Estimates, from a fitted model

# ML-estimated forbidden gap [electron-volts]; ML-estimated Debye temperature [kelvins]; ML-estimated thermal conductivity [W/m·K]; ML-estimated polycrystalline shear modulus [GPa]
Al0.98La0.02S: 2.59, 343, 7.9, 25.5
KLi$_{0.05}$Na$_{1.95}$BO$_{3}$: 4.92, 413, 1.53, 22.0
Ca$_{1.75}$Eu$_{0.25}$SbBr: 1.85, 226, 1.31, 20.1
HgICl: 3.11, 100, 0.433, 6.2
Na$_{2}$ZnSe$_{1.99}$S$_{0.01}$: 2.94, 234, 1.44, 14.4
Cs$_{2}$PdSe$_{2}$: 1.57, 147, 0.98, 11.2
Al$_{2}$Re$_{3}$As$_{8}$P: 0.59, 380, 4.07, 84
ZnGe$_{2}$CdHg$_{0.04}$As$_{3.96}$: 0.81, 275, 4.09, 34.0
CaCuS0.9Se0.1F: 3.18, 368, 1.69, 38.5
MnO$_{0.8}$S$_{0.2}$: 3.21, 430, 4.13, 48.0
BaCaSO: 3.91, 297, 2.64, 32.9
Cs$_{3}$Zn(BO$_{2}$)$_{5}$: 5.10, 258, 1.61, 15.7
Sr2CdB6O12: 4.82, 419, 2.52, 33.0
Zr$_{3}$N$_{2}$O$_{3}$: 3.14, 546, 7.4, 94
Pb$_{0.5}$Sr$_{0.5}$S: 1.95, 236, 1.35, 29.6
PrVH$_{5}$CO$_{7}$: 3.35, 388, 1.37, 24.2
Sn$_{2}$As$_{2}$Te$_{2}$Se$_{3}$: 0.79, 192, 0.64, 19.3
RbS$_{2}$: 2.46, 168, 0.88, 6.8
La0.99Eu0.01CrO3: 3.00, 524, 5.0, 102
SnTeS: 0.92, 175, 1.60, 14.7
K$_{2}$BeO$_{2}$: 4.55, 377, 2.46, 20.3
RbEuBr$_{2.85}$Cl$_{0.15}$: 2.94, 142, 0.76, 8.5
CsCa$_{3}$O$_{4}$Cl: 4.47, 331, 2.06, 29.3
Zr$_{2}$AgPS$_{10}$: 2.22, 246, 1.30, 16.3
Mn2Al2SnCl2O6: 3.33, 415, 2.13, 40.4
Na$_{2}$Al$_{2}$SiS$_{6}$: 4.02, 297, 1.54, 14.3
Sr$_{4}$Pt$_{3}$Se$_{9}$Br$_{2}$: 1.20, 178, 0.77, 15.8
BaCeN$_{2}$: 1.58, 297, 3.80, 43.7
hexagonal YSc$_{0.8}$In$_{0.2}$Ga$_{2}$O$_{6}$ (P6$_{3}$cm, #185): 4.57, 538, 5.4, 76
Eu(InO$_{2}$)$_{3}$: 2.92, 396, 5.7, 63
Ba3AlGeH5: 1.62, 270, 2.53, 22.3
LaBa3AlS6: 3.41, 251, 0.72, 26.0